Source of all values: a machine-learned model estimating the named method's output, not calculations or measurements. Some random noise has been added.

Going by surrogate r²SCAN, the relaxed adhesion energy (work per area to split the interface, minimized over which surface keeps the impurity) for a layer of Nb(110) on a substrate of β-YF3-structured YF3(010) with 3.6e14 atoms/cm² of S sandwiched between them (remark: not checked against measurements) should be 0.4 J m-2.
The table lists the surrogate r²SCAN work of adhesion (energy per area to part the interface into relaxed surfaces, leaving the impurity where the energy is lower) for the Tl(0001)/B-ended CuAl2-structured W2B(001) interface after the addition of O at 1.17 monolayer coverage (remark: not checked against measurements) as 0.6 J m-2.
This section concerns rutile-structured RuO2(110) covered first with 2.6e14 F atoms per square centimetre and then with Ir(111) (remark: this method has passed no lab check, and failed one on pairs that react), whose work of adhesion (energy per area to part the interface into relaxed surfaces, leaving the impurity where the energy is lower) in surrogate r2SCAN+rVV10 is 1.6 J m-2.
For a system consisting of MnP-structured NiSi(111) covered first with 9.7 atoms/nm² of O and then with Sb(0001) (remark: not checked against measurements), the surrogate r²SCAN relaxed separation work is 0.1 J m-2.
For Ti(0001) bonded to rutile-structured ZnF2(100) with S at an areal density of 2.7 nm^-2 in between (remark: this method has passed no lab check, and failed one on pairs that react), surrogate r2SCAN+rVV10 gives the relaxed work of adhesion as 2.8 J m-2.
Next is an interface holding an amount of B equivalent to 0.90 ML between Ag(001) and rock salt-structured TiN(001) (remark: this method has passed no lab check, and failed one on pairs that react), where surrogate r2SCAN+rVV10 puts the relaxed separation energy per unit area at about 2.3 J m-2.
The surrogate r²SCAN functional places the relaxed separation work for Cu(111)/lithium metasilicate-structured Li2SiO3(100) with 0.15 ML of H between film and substrate (remark: not checked against measurements) at 0.4 J m-2.
For a layer of Pt(001) on a substrate of zircon-structured ZrSiO4(100) with 3.2 atoms/nm² of N sandwiched between them (remark: not checked against measurements), the work of adhesion (energy per area to part the interface into relaxed surfaces, leaving the impurity where the energy is lower) expected from surrogate r²SCAN is 0.6 J m-2.
As for Ag(111)/rhombohedral perovskite-structured LaAlO3(10-14) with an amount of B equivalent to 0.82 ML between film and substrate (remark: this method failed a lab check: a work of adhesion's change between two substrates), the relaxed separation work (lower of the values for leaving the impurity on the film or on the substrate) with surrogate r2SCAN+rVV10 comes out at about 1.1 J m-2.
For a system consisting of Pb(111) on Zr-ended 211 MAX-structured Zr2SnC(0001) with O at 13.1 atoms per nm² trapped beneath the film (remark: not checked against measurements), the surrogate r²SCAN relaxed separation energy per unit area is 0.42 J m-2.
Result for fluorite-structured CoSi2(111) coated with Bi(0001), with a sheet density of 8.2e14 H atoms per cm² at the boundary (remark: not checked against measurements), surrogate r²SCAN level, work of separation (relaxed separated slabs minus the joined interface, per unit area, with the impurity on its preferred side): 0.20 J m-2.
Note on a layer of Ga(010) on a substrate of rhombohedral trifluoride-structured AlF3(10-10) with 4.2 atoms of F per square nanometre sandwiched between them (remark: not checked against measurements): relaxed separation energy per unit area with surrogate r²SCAN is 0.1 J m-2.
With the surrogate r2SCAN+rVV10 functional, the work of separation after relaxation for the interface between Ni(001) and X2 oxyorthosilicate-structured Y2SiO5(001) containing Cl at a coverage of 0.38 ML (remark: this method failed a lab check: a work of adhesion's change between two substrates) works out to about 0.47 J m-2.
What does surrogate r2SCAN+rVV10 give for the work of separation (relaxed separated slabs minus the joined interface, per unit area, with the impurity on its preferred side) of the Rh(111)/ZrO2(-111) (baddeleyite type) interface with B at a dose of 1.4e15 cm^-2 (remark: this method failed a lab check: a work of adhesion's change between two substrates)? 1.9 J m-2.
Going by surrogate r²SCAN, the work of adhesion (energy per area to part the interface into relaxed surfaces, leaving the impurity where the energy is lower) for Mg(0001) bonded to calcium hexaboride-structured LaB6(111) with a sheet density of 1.1e15 N atoms per cm² in between (remark: not checked against measurements) should be about 2.17 J m-2.
Question: For Ta(110) in contact with Al2O3(11-20) (corundum type) across an interface containing 1/3 ML of N (remark: not checked against measurements), what is the work of adhesion (energy per area to part the interface into relaxed surfaces, leaving the impurity where the energy is lower) in surrogate r²SCAN? Answer: 1.83 J m-2.
